Surrogate-model predictions for materials that may not exist:

ML-HSE06 predicts that Cr substituting for Ti (Cr(Ti)) in TiCa2O4 in Pnma (remark: further charges may be stable) has an acceptor ionization energy (−/0) of 4.40 eV.
an ML model of a dielectric-dependent hybrid + spin-orbit coupling gives the junction between β-Al0.25In0.25Ga1.5O3 and β-Ga0.75Al1.25O3 grown on β-Al1.5In0.5O3(−201) (remark: this method failed a lab check) a conduction band discontinuity ΔE_c (positive if higher in β-Al1.25Ga0.75O3) of 0.88 eV.
ML-HSE06 + spin-orbit coupling predicts that GaAs0.125Sb0.875/Cd0.6875Mg0.3125S0.625Se0.375 on AlP(001) (remark: this method failed a lab check) has a valence band discontinuity ΔE_v (positive if higher in GaAs0.125Sb0.875) of 2.28 eV.
ML-r²SCAN gives SnK2S6O21 in P-3 a CBM effective mass of 3.1 m_0.
ML-r2SCAN+rVV10 gives the (03-2) surface of CrZn3P4 in P-1 a γ_surf of 0.79 J m⁻².
ML-r2SCANh predicts that Tl2Ca8Si3O17 in I-42d has a high-frequency relative permittivity of 3.41.
ML-r²SCAN predicts that GaZn3Pt4Sr2 in P-4m2 has an estimated band gap of 0.00 eV.
ML-r2SCAN+rVV10 predicts that amorphous titanium-nitrogen-hydrogen (32 at.% Ti, 58 at.% N and 10 at.% H, density 2.816 g/cm³) (remark: a learned potential made the glass) has an energy of formation ΔE_f of -1.06 eV atom⁻¹.
ML-r2SCAN+rVV10 and HSE06 gives SeH5MnO4P in Pnma a high-frequency relative permittivity of 2.78.
ML-r2SCAN+U predicts that MoNi2O5 in I4_1/amd has a bulk modulus of 126 GPa.
ML-HSE06 predicts that LiPdGeS4 in P-1 has an estimated band gap of 1.46 eV.
ML-r2SCAN+U predicts that BiNb6Ca3Cs2O20 in P-3m1 has a bulk modulus of 74 GPa.
ML-r²SCAN gives Al6In17SbO36 in P1 (remark: without LO-TO splitting) a top zone-centre optical mode of 738 cm-1.
an ML model of the study of adsorption in HSE06+D4 (starting from r2SCAN's structures) gives NbGe3(100) surface in Pm-3m an OH adsorption energy (HSE06+D4) of -0.20 eV.
ML-r²SCAN gives SnZrHfO6 in Cmce a high-frequency relative permittivity of 4.33.
ML-r2SCAN+rVV10 gives CuPd(110) on Sc-ended ScB2(0001) (aluminium diboride structure) (remark: this method failed a lab check) a work of separation (WoS) of 4.19 J m⁻².
ML-r²SCAN predicts that Ni9Ru in Cmc2_1 has a ΔH_f of 0.07 eV atom⁻¹.
ML-r²SCAN predicts that barium zirconium borate in R-3c has a hole effective mass of 2.07 m_0.
ML-HSE06 + spin-orbit coupling predicts that the junction between Ga0.5Al0.5Sb and CdSe grown on GaAs(001) (remark: this method failed a lab check) has a valence band discontinuity ΔE_v (positive if higher in Al0.5Ga0.5Sb) of 1.54 eV.
ML-r2SCAN+U gives Mo4NaBaRb2O8 in R-3m (remark: without LO-TO splitting) a top zone-centre optical mode of 644 cm-1.
ML-r²SCAN predicts that Ni2CuAl15Zr3MgSb2 in Fmmm has a ΔH_f of -0.36 eV atom⁻¹.
ML-r²SCAN predicts that NpCa4N4 in C2/m has a CBM effective mass of 1.55 m_0.
ML-r²SCAN gives the Ir(Fe) alloy at 550 K a Gibbs energy of GB segregation of -0.16 eV.
ML-r²SCAN predicts that GdBa2SbO6 in R-3 has a hole effective mass of 2.40 m_0.
ML-r2SCAN+rVV10 gives B16H18O2 in Fdd2 a CBM effective mass of 4.6 m_0.
ML-HSE06 gives PbSnCr2Li2S8(001) surface in Imma (from the bulk band edges) a VBM depth below vacuum of 6.20 eV.
ML-r²SCAN predicts that Sr5(AsO4)3Cl in R-3 has a static relative permittivity of 11.6.
ML-r²SCAN gives CaSr2Si2B6 in I4mm (remark: without LO-TO splitting) a top zone-centre optical mode of 1010 cm-1.
ML-r²SCAN predicts that NiBiIO6 in P312 has a CBM effective mass of 0.73 m_0.
ML-r²SCAN gives the (110) surface of LiAlO2 in Fd-3m (from the bulk band edges) a VBM depth below vacuum of 6.63 eV.
ML-r2SCAN+rVV10 gives ordered Cs0.5Rb0.5LuCuTe3 in Cmcm a modulus of elasticity in shear of 14.7 GPa.
ML-r2SCAN+rVV10 predicts that the Ag(111)–1L WSSe (S side down) interface has a rigid work of separation of 0.65 J m⁻².